Properties predicted by machine learning for known or invented materials (not first-principles results)

Al₂BeIn₂O₉Si (Pnma) | ML-r²SCAN+rVV10 | hole mass: 5.2 m_e
LuBe/silica | ML-r2SCAN (remark: a learned potential made the glass) | unrelaxed work of separation: 3.12 J/m²
CaHf2N2 (R-3m), (0001) surface | ML-RPBE | adsorption energy of O by RPBE: -2.68 eV
Al₃GeP₅Zn (P222₁) | ML-r2SCAN (remark: without LO-TO splitting) | highest zone-center phonon: 461 cm⁻¹
CaLa₂O₉Ti₂Zn (P2₁/c) | ML-HSE06 | static dielectric constant: 58.0
ClNSi (Pca2₁), (010) surface plane | ML-r2SCAN | ionization energy: 7.84 eV
Cd₃Ge₃Na₄O₁₂Rb₂ (Pnma) | ML-r2SCAN | electron effective mass: 0.40 electron masses
In₀.₈₁₂₅Al₀.₁₈₇₅As₀.₆₂₅P₀.₃₇₅/Ga₀.₆₂₅In₀.₃₇₅As heterostructure, (001) orientation, at the in-plane lattice constant of GaSb | ML-HSE06+SOC (remark: this method failed a lab check) | electron barrier from the first layer into the second: -0.32 eV
AgCu₉KNa₃S₇ (P6₃/mmc) | ML-r²SCAN+rVV10 | estimated band gap: 0.94 eV
Ca4CrIrV2O12 (P-1) | ML-r²SCAN+U | shear modulus: 94 GPa
Al₂Cs₆Se₃Te₃ (R3̄c) | ML-r2SCAN | electronic permittivity by r2SCAN: 3.81
2L-PdOS | ML-r²SCAN+rVV10 (remark: this method failed a lab check) | work of separation: 0.397 J/m²
Ag₄LiNb₃V₈ (Pm3̄m) | ML-r2SCAN | formation energy: 0.16 eV per atom
CaHfGa7Fe7O24 (R-3c) | ML-HSE06 | estimated band gap: 3.52 eV
HgCd2Te3 (Cmc21) | ML-DD-RSH-CAM with spin-orbit coupling | estimated band gap: 1.12 eV
amorphous Ga58Hf42 oxide | ML-r²SCAN+rVV10 (remark: a learned potential made the glass) | Young's modulus: 127 GPa
CaPd₂Zn₉ (I4₁/amd) | ML-r2SCAN | estimated band gap: 0.00 eV
Bi₂CaZn (P4/nmm) | ML-r2SCAN | phonon-limited resistivity at 300 K: 33.5 μΩ cm
B₄LaO₉Sc (Immm), (103) surface plane, from the bulk band edges | ML-HSE06 | ionization energy: 8.01 eV
a-Te₂₄.₃Y₈.₁Al₂.₈O₆₄.₉ | ML-r²SCAN+rVV10 (remark: a learned potential made the glass) | density: 5.27 g/cm³
C2/m CuAl(001) on Fd-3m YNi2(111) | ML-r²SCAN+rVV10 (remark: this method failed a lab check) | work of separation: 3.65 J/m²
amorphous As61S39 | ML-r²SCAN+D3 (remark: a learned potential made the glass) | estimated gap without tail states: 1.71 eV
sodium tetrachlorozincate (Na₂ZnCl₄) (Pnma) | ML-r2SCAN | estimated band gap: 5.31 eV
LaMg₂N₄Nb (Pmn2₁) | ML-DD-RSH-CAM with spin-orbit coupling | estimated band gap: 4.00 eV
CaScCCl (P63mc) | ML-r2SCAN | bulk modulus: 74 GPa
B2 AgLu | ML-PBEsol | phonon-limited resistivity at 300 K: 15.1 μΩ cm
P₄Pd₆Y (P6̄m2), migration of the phosphorus interstitial, path: the easiest | ML-r²SCAN on a learned potential's paths | migration barrier: 0.59 eV
a-Nb₁₈P₁₀.₆O₇₁.₄ | ML-r2SCAN (remark: a learned potential made the glass) | static dielectric constant: 15.2
tungstic oxide (WO₃) (P2₁/c), sodium interstitial (Naᵢ), in the growth that favours it most | ML-r²SCAN with HSE06 band edges (remark: further charges may be stable) | formation energy with Fermi level in mid gap: -0.97 eV
2L-Cr₃Te₄ | ML-r²SCAN+rVV10 (remark: this method failed a lab check) | work of separation: 0.390 J/m²
rhenium diboride (101̄0) covered by silver(111) | ML-r²SCAN+rVV10 (remark: this method failed a lab check) | work of separation: 2.74 J/m²
film of CuZn on aluminum nitride (0001) | ML-r²SCAN with HSE06 band edges (remark: this method failed a lab check) | electron barrier: 2.40 eV